Task: estimate the ML-r2SCAN+rVV10 with HSE06 band edges result for BaTiF6(10-10) (R-3m) grown on GaP(110) (F-43m).
Answer: valence offset (film less substrate) -5.7 eV

Task: estimate the ML-r2SCAN result for amorphous Co70Cu16As14 (remark: a learned potential made the glass).
Answer: density 8.6 g/cm³

Task: estimate the ML-r2SCAN+rVV10 result for glassy Hf58H28N14 (ρ = 2.065 g/cm³) (remark: a learned potential made the glass).
Answer: formation energy -0.7 eV/atom

Q: What does ML-HSE06 give for Ga3Sc16SiS11 (space group No. 8)?
A: The predicted band gap is 0.0 eV.

Task: estimate the ML-HSE06 + SOC result for In0.8125Ga0.1875As0.875Sb0.125/In0.0625Al0.4375Ga0.5Sb, strained to GaSb (001) (remark: this method failed a lab check).
Answer: electron barrier from the first layer into the second 1.3 eV

Q: What does ML-r2SCAN give for ZrC on SiGe(001)?
A: The interface energy is 0.9 J/m².

Task: estimate the ML-r2SCAN result for glassy Ge19Se61Te20 (remark: a learned potential made the glass).
Answer: static dielectric constant 12

Task: estimate the ML-r2SCAN result for RuVSr2F12 (space group No. 10).
Answer: electronic permittivity 2.6

Task: estimate the ML-r2SCAN result for a (100) slab of InZnZr6 (space group No. 200).
Answer: work function 3.7 eV

Task: estimate the ML-r2SCAN+rVV10 result for the point defect v_S^× in CdMg4S5 (space group No. 82) (S-rich).
Answer: formation energy 3.9 eV

Q: What does ML-r2SCAN+rVV10 with HSE06 band edges give for BiOF(001) (P4/nmm) with a Pd(100) (Fm-3m) overlayer (remark: this method failed a lab check)?
A: The electron barrier is 1.4 eV.

Q: What does ML-r2SCAN+rVV10 give for Co(0001) on HfO2(110) (polar orthorhombic hafnia structure) (remark: this method failed a lab check)?
A: The work of separation is 1.8 J/m².

Q: What does ML-r2SCAN give for Tb2Pt2In (space group P4/mbm)?
A: The phonon-limited resistivity at 300 K is 34 μΩ cm.

Task: estimate the ML-HSE06 result for a (110) slab of CsPB2O6 (space group No. 31) (from the bulk band edges).
Answer: ionization energy 7.8 eV

Q: What does ML-r2SCAN give for Cu2GeSe2S (space group Cc)?
A: The formation energy is -0.3 eV/atom.

Q: What does ML-r2SCAN+rVV10 with HSE06 band edges give for the point defect v_In in In3AgAs2Te2 (space group No. 29) (remark: further charges may be stable)?
A: The transition level above valence band (+1/0) is 0.2 eV.